Values estimated by a neural network for real and hypothetical materials (not first-principles results).

We ran ML-HSE06 on GaFCl in C2/m and found that its predicted E_gap is 4.4 eV.

When Co3 Cu4 Rh1 S14 in C2/c is calculated with ML-HSE06, the predicted E_gap is 0.0 eV.

When Mg2Sb2O7 in Imma is calculated with ML-HSE06, the predicted E_gap is 3.6 eV.

We ran ML-HSE06 on Ge2 Mg3 O12 Sr3 Ti1 in Cm and found that its predicted E_gap is 5.0 eV.

We ran ML-HSE06 on Ca15 Ni1 O16 in Im-3m and found that its predicted E_gap is 4.8 eV.

When Cs1 Hf2 K1 Li2 S6 in C2/c is calculated with ML-HSE06, the predicted E_gap is 2.9 eV.

We ran ML-HSE06 on Bi1 Ir1 P1 in P21/c and found that its predicted E_gap is 0.5 eV.

When S2 Te1 in R-3m is calculated with ML-GW (G₀W₀@HSE06), the predicted E_gap is 0.8 eV.

We ran ML-HSE06 on B1 La1 P1 Rh3 in Cmcm and found that its predicted E_gap is 0.0 eV.

When Rb3CeP2S8 in P21 is calculated with ML-G0W0 with spin-orbit coupling, the predicted E_gap is 3.5 eV.

We ran ML-HSE06 on MnZnV2O3·H2O in Pc and found that its predicted E_gap is 2.4 eV.

We ran ML-HSE06 on Cs2 F7 Hg2 Rb1 in I4/mmm and found that its predicted E_gap is 3.1 eV.

We ran ML-HSE06 on C14H8N4S6 in P-1 and found that its predicted E_gap is 2.0 eV.

We ran ML-HSE06 on Fe3 Ga2 La3 Si4 in P-6m2 and found that its predicted E_gap is 0.0 eV.

We ran ML-HSE06 on Ba1 La2 Mo4 O16 in P1 and found that its predicted E_gap is 4.9 eV.

We ran ML-DD-RSH-CAM with spin-orbit coupling on BeSi3B21P3 in C2/m and found that its predicted E_gap is 2.4 eV.